{"compound": "Ac2IrO6", "space_group": "P21/c", "system": "interstitial H", "method": "an ML model of the study of a defect (r²SCAN, against HSE06's band edges)", "remark": "further charges may be stable", "defect's formation energy in mid-gap, under the growth that favours it [eV]": -0.03}
{"compound": "strontium thorium cadmium arsenide SrTh6CdAs6", "space_group": "Pmmm, No. 47", "system": "(112) face", "method": "ML-r²SCAN+rVV10", "work function [eV]": 3.17}
{"compound": "hafnium vanadium oxide HfV3O9", "space_group": "Cc, No. 9", "method": "ML-r²SCAN+U and HSE06", "static permittivity": 13.9}
{"compound": "Ba4Zn", "space_group": "I4/mmm", "system": "(310) surface", "method": "an ML model of the study of adsorption in HSE06+D4 (starting from r²SCAN+rVV10's structures)", "adsorption energy of S by HSE06+D4 [eV]": -3.32}
{"compound": "hafnium", "space_group": "P6_3/mmc, No. 194", "system": "dilute solid solution of aluminum", "method": "ML-r2SCAN", "heat of solution from its element [eV]": -0.63}
{"compound": "manganese tetraphosphide(001) surface", "space_group": "C2/c, No. 15", "system": "from the bulk band edges", "method": "ML-HSE06", "ionization energy [eV]": 5.71}
{"compound": "P-31c Ti3O(10-11) on P42/mbc PdSe(001)", "method": "ML-r²SCAN+rVV10 with HSE06 band edges", "remark": "this method failed a lab check", "electron barrier [eV]": 0.14}
{"compound": "ordered ZnTe0.75Se0.25", "space_group": "P-43m, No. 215", "system": "Al substituting for Zn", "method": "ML-r²SCAN+rVV10 with HSE06 band edges", "remark": "further charges may be stable", "transition level above valence band (+1/0) [eV]": 2.07}
{"compound": "rhenium chromium oxide Re3Cr3O8", "space_group": "C2/m, No. 12", "method": "ML-r²SCAN+U and HSE06", "static permittivity": 12.3}
{"compound": "BeMg2O7Si2", "space_group": "P-42_1m, No. 113", "method": "ML-r2SCAN", "static permittivity": 6.23}
{"compound": "BCl2KO3Zn2", "space_group": "R32, No. 155", "method": "ML-HSE06", "predicted band gap [eV]": 5.65}
{"compound": "strontium palladium indium arsenide Sr2Pd6InAs", "space_group": "Pmm2, No. 25", "method": "ML-r2SCAN", "plasma frequency [eV]": 2.84}